Estimates for ideal, clean interfaces

Compound & Theory & Remark & W_sep [J/m²] \\
\hline
tetragonal Y2BiO2(103)/cubic CuI(110) & ML-estimated r2SCAN+rVV10 & this method failed a lab check: work of separation & 0.64 \\
fcc Al(100)/fluorite CaF2(111) & ML-estimated r2SCAN+rVV10 & this method failed a lab check: work of separation & 0.32 \\
P6/mmm YCo5(10-10) on Pnma SnSe(100) & ML-estimated r2SCAN+rVV10 & this method failed a lab check: work of separation & 2.05 \\
Nb(110) on YAlO3(100) (orthorhombic perovskite structure) & ML-estimated r2SCAN+rVV10 & this method failed a lab check: a work of adhesion's change between two substrates & 1.89 \\
cubic YIr2(111)/D03 LaMg3(111) & ML-estimated r2SCAN+rVV10 & - & 3.81 \\
monoclinic NbSb2(10-1)/tetragonal TeO2(100) & ML-estimated r2SCAN+rVV10 & this method failed a lab check: work of separation & 0.36 \\
cubic ZrB12(100)/tetragonal Ir3Si(001) & ML-estimated r2SCAN+rVV10 & - & 5.27 \\
TiSi2(111) [Fddd]/tetragonal BaSrTi2O6(110) [perovskite (100)] & ML-estimated r2SCAN+rVV10 & this method failed a lab check: work of separation & 1.22 \\
rhombohedral SrZrN2(10-14)/cubic Ge(110) & ML-estimated r2SCAN+rVV10 & - & 1.12 \\
fcc Cu(110)/delafossite CuCrO2(1-102) & ML-estimated r2SCAN+rVV10 & this method failed a lab check: work of separation & 1.53 \\
rhombohedral B6As(10-11)/cubic TiPtSn(110) & ML-estimated r2SCAN+rVV10 & - & 2.55 \\
Fm-3m ZrN(100) on Pm-3m ZrRh3(110) & ML-estimated r2SCAN+rVV10 & - & 3.29 \\
monoclinic Pt6Si5(001)/hexagonal Hf2S(0001) & ML-estimated r2SCAN+rVV10 & - & 4.45 \\
tetragonal NbAs(101)/trigonal BaZnO2(10-10) & ML-estimated r2SCAN+rVV10 & this method failed a lab check: work of separation & 2.07 \\
enargite Cu3AsS4(010)/trigonal MgCl2(0001) & ML-estimated r2SCAN+rVV10 & - & 0.2 \\
α-GaGeTe(0001)/orthorhombic CsS(010) & ML-estimated r2SCAN+rVV10 & - & 0.2 \\
cubic Ti2C(111)/cubic MgPd(100) & ML-estimated r2SCAN+rVV10 & - & 4.17 \\
tetragonal CuInS2(101)/rhombohedral ZnSnF6(01-12) & ML-estimated r2SCAN+rVV10 & - & 0.55 \\
R-3c Zr3O(0001) on I4/mcm TiSb2(110) & ML-estimated r2SCAN+rVV10 & - & 3.61 \\
fcc Au(100)/rhombohedral Ba3Nb2O8(0001) & ML-estimated r2SCAN+rVV10 & this method failed a lab check: work of separation & 0.44 \\
body-centered tetragonal In(101)/orthorhombic SrZrO3(010) & ML-estimated r2SCAN+rVV10 & this method failed a lab check: work of separation & 0.71 \\
R-3m CuAlO2(01-12) on Fd-3m CoCr2O4(110) & ML-estimated r2SCAN+rVV10 & - & 1.34 \\
B2 YAg(100)/tetragonal AgAlSe2(101) & ML-estimated r2SCAN+rVV10 & this method failed a lab check: work of separation & 2.35 \\
antifluorite Na2O(110)/rhombohedral Bi2GeTe4(0001) & ML-estimated r2SCAN+rVV10 & - & 0.39 \\